Estimated by a model fitted to DFT

hexagonal La2O3 (P-3m1), Mn interstitial adjacent to the Sn_La substitutional defect by estimated HSE06 (remark: shallow levels aren't counted) => ε(+3/+2) measured down from the conduction band edge 2.78 eV
quartz (SiO2) (P3221), Sn replacing a Si atom paired with substitutional Zn on the Si sublattice by ML-estimated HSE06 => binding energy (attraction positive) for Sn_Si(0) + Zn_Si(0) → Sn_Si–Zn_Si(0) 0.56 eV
zinc-blende ZnS, one Ga atom in place of a host Zn atom in the first coordination shell of In occupying one Zn site by ML-HSE06 => pair binding energy (Ga_Zn(+1) + In_Zn(+1) → Ga_Zn–In_Zn(+2)) -0.31 eV
4H-SiC, first-neighbour pair formed by one B atom in place of a host C atom and Cd substituting for Si by surrogate HSE06 (remark: shallow levels aren't counted) => -1/-2 level, VBM-referenced 1.78 eV
ZrO2 (P21/c), interstitial Nb diffusion, monoclinic, charge +5 by ML-predicted r2SCAN => long-range migration barrier 2.15 eV
anatase TiO2 (I41/amd), Te on the O sublattice paired with the Ga-on-Ti substitution at nearest-neighbour distance by surrogate HSE06 (remark: shallow levels aren't counted) => ε(+1/-1) above the valence band maximum 2.17 eV
zinc-blende SiGe (F-43m), As at a Si site paired with interstitial Cu, an ordered alloy by estimated HSE06 => binding energy with pair and constituents neutral 0.7 eV
SnO2 (P42/mnm), C_Sn with a neighbouring V_Sn with charge -4, rutile by ML-estimated r2SCAN => migration barrier 2.72 eV
Si2N2O (Cmc21), interstitial F next to interstitial K by surrogate HSE06 => reaction energy gain for F_i(0) + K_i(+1) → F_i–K_i(+1) 0.65 eV
α-Al2O3, Ga_Al substitutional defect directly beside one In atom in place of a host Al atom by ML-predicted HSE06 (remark: shallow levels aren't counted) => position of the 0/-2 level above the VBM 7.36 eV
monoclinic HfO2, C on O's site next to Mo on Hf's site by surrogate HSE06 => neutral-state association energy 3 eV
rutile GeO2, Si_Ge substitutional defect immediately neighbouring a single Ca atom replacing Ge by ML-predicted HSE06 (remark: shallow levels aren't counted) => ε(+1/0) referenced to the valence band edge 0.36 eV
zinc-blende GaP, Mo on Ga's site next to interstitial Mn by ML-estimated HSE06 => equilibrium binding energy at mid-gap 0.81 eV
wurtzite GaN, Hf on the Ga sublattice with Zn at a site normally held by Ga as its nearest neighbour by estimated HSE06 => fixed-charge binding energy (q = 0) 0.57 eV
TiC, Sn_C with a neighbouring V_C, rock-salt by surrogate r2SCAN => migration barrier 5.38 eV
bulk hexagonal BN, Al on B's site next to Ca on B's site by surrogate HSE06 (remark: shallow levels aren't counted) => energy of the +1/0 transition above the valence band top 1.52 eV